ML-r2SCAN+rVV10 gives Fm-3m NaBr(100) on Pnma LaYO3(100) an interfacial dipole of -0.19 eV.
ML-r2SCAN+rVV10 predicts that Pnma TaVO5(100) on Pmn21 Ag3AsS4(010) has an interfacial dipole of 0.40 eV.
ML-r2SCAN+rVV10 predicts that RbNdS2(10-11) [R-3m] on top of PbTiO3(100) [P4mm] has an interfacial dipole of -1.09 eV.
ML-r2SCAN+rVV10 gives Pt(110) [Fm-3m] on top of SnO2(100) [P4_2/mnm] an interfacial dipole of -1.18 eV.
ML-r2SCAN+rVV10 gives P63mc MgTe(11-20) on Pmna PdP2O6(210) an interfacial dipole of -1.94 eV.
ML-r2SCAN+rVV10 gives GeO2(10-10) [P3_121] on top of InS(100) [Pnnm] an interfacial dipole of 0.42 eV.
ML-r2SCAN+rVV10 predicts that Pnma GeSe(001) on C2/m As2Te3(001) has an interfacial dipole of 0.05 eV.
ML-r2SCAN+rVV10 gives Si(111) [Fd-3m] on top of AgCd2GaS4(110) [Pmn2_1] an interfacial dipole of 0.20 eV.
ML-r2SCAN+rVV10 gives P63/mmc PtSb(10-11) on Pmc21 AlInN2(010) [wurtzite (10-10)], fit 2 an interfacial dipole of 0.58 eV.
ML-r2SCAN+rVV10 gives TiP2S6(110) [Fdd2] on top of ZrO2(11-1) [P2_1/c] an interfacial dipole of 0.48 eV.
ML-r2SCAN+rVV10 gives BaCu2S2(001) [Pnma] on top of BaNb2O6(010) [C222_1] an interfacial dipole of 0.58 eV.
ML-r2SCAN+rVV10 gives SrF2(111) [Fm-3m] on top of GeTe(111) [Fm-3m] an interfacial dipole of -0.27 eV.
ML-r2SCAN+rVV10 gives AlInP2(112) [P-4m2] [zincblende (110)] on top of Na2O(110) [Fm-3m] an interfacial dipole of 3.33 eV.
ML-r2SCAN+rVV10 gives Pm-3m ScPt(110) on I23 Bi12GeO20(100) an interfacial dipole of -0.14 eV.
ML-r2SCAN+rVV10 gives ZnV2O6(001) [C2/m] on top of AgTcO4(001) [I4_1/a] an interfacial dipole of 0.00 eV.
ML-r2SCAN+rVV10 predicts that I4/mmm Ba2ZrS4(110) on Pnma CsPbBr3(010) has an interfacial dipole of -0.30 eV.
ML-r2SCAN+rVV10 predicts that ScN(100) [Fm-3m] on top of CuGaSe2(101) [I-42d] has an interfacial dipole of -1.24 eV.
ML-r2SCAN+rVV10 gives Pnma La2TiO5(100) on F-43m AlSb(100) an interfacial dipole of -2.21 eV.
ML-r2SCAN+rVV10 gives P42/nmc ZrO2(001) on Fm-3m CdO(100) an interfacial dipole of 1.78 eV.
ML-r2SCAN+rVV10 gives AlAsO4(0001) [P3_121] on top of Ge2As2Te5(0001) [P-3m1] an interfacial dipole of 1.04 eV.
ML-r2SCAN+rVV10 predicts that Pbcn AlTaO4(010) on Cmcm Sr2Ta2O7(010) has an interfacial dipole of 1.07 eV.
ML-r2SCAN+rVV10 predicts that CuPN2(110) [I-42d] on top of Si(110) [Fd-3m] has an interfacial dipole of 0.08 eV.
ML-r2SCAN+rVV10 predicts that R-3m PtCoO2(0001) on Cmcm CsCuO(010), fit 4 has an interfacial dipole of 3.75 eV.
ML-r2SCAN+rVV10 gives CuAlO2(01-12) [R-3m] on top of InGaP2(001) [P-4m2] [zincblende (100)] an interfacial dipole of -0.59 eV.